Machine-learning estimates, not calculations

Calculations on a complex of F on the O site and a Ni atom at an interstitial site in m-HfO2 with surrogate HSE06 (remark: shallow levels aren't counted) yield a transition level below conduction band (+2/+1) of 2.75 eV. With ML-predicted r2SCAN, we obtain for manganese migration by the interstitial mechanism in GaP (space group F-43m) (zinc-blende, charge 0) a migration barrier of 0.53 eV. With ML-HSE06, we obtain for a complex of C on the O site and a K_Si substitution in Si2N2O (space group Cmc21) a binding energy (attraction positive) for C_O(0) + K_Si(-1) → C_O–K_Si(-1) of 2.5 eV. Calculations on Sc migration by the vacancy mechanism in SiC (space group P63mc) (4H, on C's site, paired with a vacancy of C, charge +3) with surrogate r2SCAN yield a kinetic barrier to long-range diffusion of 5 eV. With ML-predicted HSE06, we obtain for the nearest-neighbour pair of substitutional Mg on the Si site and Y occupying one Si site in beta-Si3N4 (space group P63/m) (remark: shallow levels aren't counted) a ε(-2/-3) above the valence band maximum of 2.56 eV. Calculations on an extra, interstitial Li atom beside Ni in place of one Ge atom in germanium with ML-predicted HSE06 yield a reaction energy gain for Ni_Ge(-2) + Li_i(+1) → Ni_Ge–Li_i(-1) of 0.75 eV. With ML-predicted HSE06, we obtain for the Ag-on-Zr substitution paired with S at a site normally held by O at nearest-neighbour distance in m-ZrO2 an energy released by the reaction Ag_Zr(-3) + S_O(+2) → Ag_Zr–S_O(-1) of 2.53 eV. Calculations on Sb at a site normally held by B directly beside Ti occupying one B site in hexagonal BN with ML-HSE06 yield a binding energy for all-neutral constituents of 0.84 eV. With surrogate HSE06, we obtain for a Cl_O substitution paired with a Na_Al substitution in theta-Al2O3 a fixed-charge binding energy for Cl_O(+1) + Na_Al(-2) → Cl_O–Na_Al(-1) of 1.79 eV. With ML-r2SCAN, we obtain for the Bi interstitial in charge state +3 in zinc-blende GaSb a long-range migration barrier of 1.41 eV. Calculations on the nearest-neighbour pair of O substituting for P and the Co interstitial in zinc-blende InP with estimated HSE06 yield a binding energy for E_F pinned at the valence band's top of -0.41 eV. With estimated HSE06, we obtain for the first-neighbour pair formed by Zr occupying one Ga site and As on the Ga sublattice in beta-Ga2O3 (space group C2/m) a binding energy (positive if they attract) (As_Ga(+2) + Zr_Ga(+1) → As_Ga–Zr_Ga(+3)) of -0.6 eV.